Machine-learning estimates, not calculations

monoclinic HfO2, substitutional N on the O sublattice next to a N atom at an interstitial site
functional: estimated HSE06
remark: shallow levels aren't counted
(+4/+2) level measured from the valence band maximum: 1.02 eV

4H-silicon carbide, complex of vanadium in an interstitial position and an aluminum atom occupying a silicon lattice site
functional: estimated HSE
remark: shallow levels aren't counted
(+/0) thermodynamic transition level above the valence band edge: 1.97 eV

β-Ga2O3, complex of a Ge_Ga substitution and Ta at a Ga site
functional: ML-HSE06
remark: shallow levels aren't counted
ε(+2/+1) − E_V: 3.49 eV

α-Al2O3, calcium at an aluminum site next to manganese replacing an aluminum atom
functional: estimated HSE06
remark: shallow levels aren't counted
transition level above valence band (+1/0): 1.22 eV